- TmHoSi2O7(01-12) surface [R32, #155], from the bulk band edges: ML-DFT-HSE06 (remark: 4f levels left out) ionization potential 8.34 eV
- Bi2Dy4S9(111) surface [Pnma, #62], from the bulk band edges: ML-DFT-HSE06 (remark: 4f levels left out) ionization potential 6.05 eV
- Ba2Sc2CdO5F2 [I4/mmm], (100) surface, from the bulk band edges: ML-DFT-r2SCAN ionization potential 4.49 eV
- MgSiSb2 [I-42d], (101) surface, from the bulk band edges: ML-DFT-HSE06 ionization potential 4.60 eV
- PdY4O7(010) surface [C2/m, #12], from the bulk band edges: ML-DFT-HSE06 ionization potential 5.33 eV
- barium germanate(011) surface [Pnma, #62], from the bulk band edges: ML-r2SCAN+rVV10 ionization potential 5.35 eV
- CaH10C8N4Cl2O2(110) surface [C2/c, #15], from the bulk band edges: ML-DFT-HSE06 ionization potential 7.58 eV
- KGeSb(001) surface [Pnma, #62], from the bulk band edges: ML-DFT-r2SCAN ionization potential 3.52 eV
- Cu2MgSiO4 [I-42m], (001) surface, from the bulk band edges: ML-DFT-r2SCAN ionization potential 4.55 eV
- W3Mn5O13(001) surface [C2/m, #12], from the bulk band edges: ML-DFT-HSE06 ionization potential 5.10 eV
- NdNa3Br6(2-1-13) surface [R3, #146], from the bulk band edges: ML-r2SCAN+rVV10 (remark: 4f levels left out) ionization potential 7.53 eV
- SrC4O4·3H2O(021) surface [P-1, #2], from the bulk band edges: ML-DFT-HSE06 ionization potential 7.15 eV
- MgBa3B2As2O12(01-2) surface [P-1, #2], from the bulk band edges: ML-DFT-r2SCAN ionization potential 6.33 eV
- Ti5Mg4SiO16(10-1) surface [Cm, #8], from the bulk band edges: ML-DFT-HSE06 ionization potential 8.23 eV
- V2Bi2O7(010) surface [P-1, #2], from the bulk band edges: ML-r2SCAN+U ionization potential 4.78 eV
- Ga2SrAs2(11-3) surface [P2_1/c, #14], from the bulk band edges: ML-DFT-HSE06 ionization potential 4.24 eV